Machine-learning estimates, not calculations

formula & method & remark & result \\
\hline
Cmce CoGe2(110) on Fm-3m NaCl(110) & ML-estimated r²SCAN+rVV10 & this method failed a lab check: work of separation & work of separation per unit area 0.64 J m⁻² \\
Fm-3m TbTe(100) on Fm-3m SnF3(100) & ML-estimated r²SCAN+rVV10 & this method failed a lab check: work of separation & work of separation per unit area 1.73 J m⁻² \\
tetragonal Sm2O2Te(103)/orthorhombic LaYO3(100) stack & ML-estimated r²SCAN+rVV10 & - & work of separation per unit area 1.26 J m⁻² \\
bcc Cs(110)/tetragonal Th2N2Te(103) stack & ML-estimated r²SCAN+rVV10 & this method failed a lab check: work of separation & work of separation per unit area 0.34 J m⁻² \\
Pnnm CrB4(001) on Cmcm Ta3N5(001) & ML-estimated r²SCAN+rVV10 & this method failed a lab check: work of separation & work of separation per unit area 2.29 J m⁻² \\
hexagonal Zr5Si3(10-11)/cubic La(111) stack & ML-estimated r²SCAN+rVV10 & - & work of separation per unit area 2.48 J m⁻² \\
tetragonal Ir3Si(110)/tetragonal ScVO4(110) stack & ML-estimated r²SCAN+rVV10 & this method failed a lab check: work of separation & work of separation per unit area 1.62 J m⁻² \\
tetragonal BaWO4(112)/tetragonal SrWO4(001) stack & ML-estimated r²SCAN+rVV10 & - & work of separation per unit area 0.87 J m⁻² \\
Fm-3m Cu(100) on I4/mcm Pt3Ge(211) & ML-estimated r²SCAN+rVV10 & - & work of separation per unit area 3.36 J m⁻² \\
OsO2(101)/K(110) interface & ML-estimated r²SCAN+rVV10 & this method has passed no lab check, and failed one on pairs that react & interface separation energy 1.16 J m⁻² \\
Fd-3m LaMg2(100) on F-43m TmNiSb(100) & ML-estimated r²SCAN+rVV10 & this method failed a lab check: work of separation & work of separation per unit area 2.19 J m⁻² \\
cubic TiW(111) [bcc (111)]/face-centered cubic Th(111) stack & ML-estimated r²SCAN+rVV10 & - & work of separation per unit area 3.45 J m⁻² \\